Values estimated by a neural network for real and hypothetical materials (not simulated directly).

At the ML-r2SCAN, from the Fermi surface level, Pt2 Te3 (space group R-3m, No. 166) shows an average plasma frequency of 3.55 eV.

According to ML-HSEsol, Cl1 Cs1 F1 (space group Fmm2, No. 42) (remark: without LO-TO splitting) has a highest phonon wavenumber at q = 0 (without LO–TO splitting) of 389 cm⁻¹.

At the ML-r2SCAN+rVV10 with HSE06 band edges level, monolayer SnO/RuO$_2$(110) (remark: this method failed a lab check) shows an n-type SBH of 2.32 eV.

At the ML-r2SCAN+U level, Ba1 Ca1 Co1 F6 (space group Amm2, No. 38) shows a bulk modulus B$_0$ of 67 GPa.

According to ML-r2SCAN+rVV10, the (001) facet of Ca1 N1 Sr2 (space group Immm, No. 71) has a surface formation energy of 0.43 J m⁻².

At the ML-r2SCAN with HSE06 band edges level, F on S's site in HgZn2S3 (space group Fdd2) (in the growth that favours it most) (remark: further charges may be stable) shows a formation energy with the Fermi level at midgap of 0.76 eV.

At the ML-r2SCAN+rVV10 level, amorphous 53.5SiO$_2$-16.3Nb$_2$O$_5$-30.2TiO$_2$ (mol%) (remark: a learned potential made the glass) shows a Young modulus of 67 GPa.

At the ML-r2SCAN+rVV10 level, orthorhombic MoGe$_2$(101) on top of cubic MnS(100) (remark: this method failed a lab check) shows a work of separation (WoS) of 1.19 J m⁻².

At the ML-DFT-r2SCAN level, the (001) facet of Lu1 Nd1 O6 Sc2 (space group P2$_1$/m, No. 11) shows a surface formation energy of 1.43 J m⁻².

According to ML-r2SCAN+rVV10, amorphous 58.4HfO$_2$-33.5ZrO$_2$-8.1La$_2$O$_3$ (mol%) (remark: a learned potential made the glass) has a formation energy per atom of -3.73 eV per atom.

At the ML-DFT-HSE06 level, Ag1 Ba2 C1 Ru1 (space group P4/mmm, No. 123) shows a predicted energy gap of 0.00 eV.

At the ML-r2SCAN+rVV10 level, amorphous Si$_{14}$Ta$_{61}$Se$_{25}$ (remark: a learned potential made the glass) shows a mass density (ρ) of 12.11 g cm⁻³.